Crystal & Space group & Theory & Result \\
\hline
Ti2BrCl3 & Pmn21 & ML-r2SCAN+U+rVV10 and HSE06 & electronic permittivity 3.49 \\
NaSrMgSi2P5O19 & P-1 & ML-hybrid DFT (HSE06) & electronic permittivity 2.52 \\
Cd$_{2}$SbN$_{3}$ & P4/mmm, #123 & ML-DFT (r2SCAN) & electronic permittivity 9.6 \\
Cu3VTe2Se2 & Cmm2 & ML-DFT (r2SCAN) & electronic permittivity 9.2 \\
Ba$_{2}$CuAs$_{2}$O$_{8}$ & P$\bar{1}$, #2 & ML-DFT (r2SCAN) & electronic permittivity 3.12 \\
Ca$_{5}$SrP$_{2}$Se$_{10}$ & P$\bar{1}$, #2 & ML-HSEsol & electronic permittivity 5.55 \\
BaSeF & C2/m, #12 & ML-hybrid DFT (HSE06) & electronic permittivity 3.75 \\
SnZn$_{2}$Ra$_{2}$F$_{12}$ & R$\bar{3}$, #148 & ML-DFT (r2SCAN) & electronic permittivity 2.42 \\
V$_{2}$Mg$_{3}$SrO$_{7}$ & C2/m, #12 & ML-r2SCAN+U and HSE06 & electronic permittivity 3.89 \\
ZnLa$_{2}$BaO$_{5}$ & I4/mcm, #140 & ML-HSE06, on the structure from r2SCAN & electronic permittivity in HSE06 4.18 \\
Ca(BH$_{4}$)$_{2}$ (calcium tetrahydroborate) & Immm, #71 & ML-hybrid DFT (HSE06) & electronic permittivity 2.72 \\
Sr3CaV8F48 & C2/c & ML-r2SCAN and r2SCAN+rVV10 & electronic permittivity 2.45 \\
AgSb2N18F15 & Pnnn & ML-DFT (r2SCAN) & electronic permittivity by r2SCAN 2.21 \\
Sn$_{2}$Ru$_{3}$Zr$_{2}$ & R3m, #160 & ML-DFT (r2SCAN) & electronic permittivity 29.0 \\
Bi$_{6}$Hg$_{2}$O$_{21}$ & P$\bar{1}$, #2 & ML-hybrid DFT (HSE06) & electronic permittivity 5.08 \\
TaCuAu$_{2}$Te$_{4}$ & P$\bar{4}$2m, #111 & ML-hybrid DFT (HSE06) & electronic permittivity 8.5 \\